Formula & Symmetry & System & Functional & Remark & Result \\
\hline
CrB on CdSe(10-10) & - & - & ML-r2SCAN with HSE06 band edges & this method failed a lab check & Schottky barrier Φ$_n$ -0.23 eV \\
KBaPu$_2$Bi$_5$Cl$_4$O$_8$ & P-1 & - & ML-r2SCAN+rVV10 & - & ΔH$_f$ -2.07 eV atom⁻¹ \\
ordered Sr$_{0.5}$Ca$_{2.5}$Mg & Immm & - & ML-DFT (r2SCAN) & - & intraband plasma frequency 3.30 eV \\
MgPtO3 & R-3 & - & ML-DFT (r2SCAN) & - & direction-averaged coefficient of linear thermal expansion (CLTE) at 300 K 6.4 ×10⁻⁶ K⁻¹ \\
YMoSb$_4$ & Cm & - & ML-DFT (r2SCAN) & - & intraband plasma frequency 1.82 eV \\
NaTa0.5Sb0.5O3/PbHfO3 on KTaO3(001) & - & - & an ML model of a dielectric-dependent hybrid + SOC & this method failed a lab check & valence band offset of NaTa$_{0.5}$Sb$_{0.5}$O$_3$ with respect to PbHfO$_3$ -1.21 eV \\
VZn$_6$Bi$_3$Ir$_3$ & R3 & - & ML-DFT (r2SCAN) & - & G 31.8 GPa \\
MgZn$_2$Se$_3$ & Imm2 & - & ML-r2SCAN and r2SCAN+rVV10 & - & static dielectric constant ε$_0$ 8.3 \\
amorphous silicon strontium oxynitride (Sr/(Si+Sr) = 0.33, N/(N+O) = 0.37) & - & - & an ML model of a learned potential & - & specific mass 3.36 g cm⁻³ \\
amorphous Hf0.7In0.3O1.85 on 4H-SiC & - & - & ML-r2SCAN with hybrid band edges & a learned potential made the glass; this method failed a lab check & conduction band offset of Hf$_{0.7}$In$_{0.3}$O$_{1.85}$ with respect to 4H-SiC -0.38 eV \\
indium oxychloride & P4$_1$22 & - & ML-DFT (r2SCAN) & - & ε$_∞$ (r2SCAN) 3.54 \\
Li$_2$Sn(SO$_4$)$_2$ & P-1 & - & ML-DFT (r2SCAN) & without LO-TO splitting & highest optical phonon frequency at Γ 1217 1/cm \\
amorphous SiO$_2$/HfO$_2$ interface modified by an oxide layer of 50 at.% Sr and 50 at.% P on a cation basis & - & - & ML-DFT (r2SCAN) & a learned potential made the glass; this method failed a lab check; the HfO2 is largely crystalline & V$_t$ shift -0.680 V \\
amorphous magnesium lanthanum silicon titanium oxynitride (La/(Mg+La+Si+Ti) = 0.32, Si/(Mg+La+Si+Ti) = 0.28, Ti/(Mg+La+Si+Ti) = 0.02, N/(N+O) = 0.23) & - & - & ML-DFT (r2SCAN) & a learned potential made the glass & formation energy -2.72 eV atom⁻¹ \\
body-centered cubic tantalum & - & isolated Ni impurity & ML-DFT (r2SCAN) & - & ΔH$_{sol}$ (elemental solute reference) 0.19 eV \\
Ag$_4$ZnAl$_7$ & P-3m1 & - & ML-DFT (r2SCAN) & - & intraband plasma frequency 6.76 eV \\
ordered Mg$_{0.2}$Cd$_{0.8}$S & I-4m2 & Cd–Mg antisite pair, charge: 0 & ML-r2SCAN+rVV10 & - & formation energy of a close antisite pair -0.04 eV \\
In$_{0.625}$Al$_{0.25}$Ga$_{0.125}$As/In$_{0.25}$Al$_{0.75}$As heterostructure grown on Al$_{0.9375}$Ga$_{0.0625}$As(001) & - & - & ML-HSE06 + SOC & this method failed a lab check & valence band offset of In$_{0.625}$Al$_{0.25}$Ga$_{0.125}$As with respect to In$_{0.25}$Al$_{0.75}$As 0.39 eV \\
Y$_5$Sn$_3$/AlN(000-1) metal-semiconductor junction & - & - & ML-r2SCAN with HSE06 band edges & this method failed a lab check & Schottky barrier Φ$_n$ 2.48 eV \\
GaAs0.4375P0.5625/GaAs on InAs(001) & - & - & ML-HSE06 + SOC & this method failed a lab check & valence band offset of GaAs$_{0.4375}$P$_{0.5625}$ with respect to GaAs -0.09 eV \\
W$_3$CoC$_3$ & Cmcm & (130) facet & ML-DFT (r2SCAN) & - & DFT-r2SCAN OH adsorption energy -0.86 eV \\
W$_3$La–amorphous ZrO$_2$ interface & - & - & ML-DFT (r2SCAN) & a learned potential made the glass; this method failed a lab check & effective gate work function φ$_m$,eff 3.57 eV \\
Mo7H8PbN8O8 & Pm & - & ML-r2SCAN+rVV10 & - & average electron effective mass 1.26 m₀ \\
Sc$_2$Pd$_2$Ge & P2/m & - & ML-DFT (r2SCAN) & - & predicted energy gap 0.00 eV \\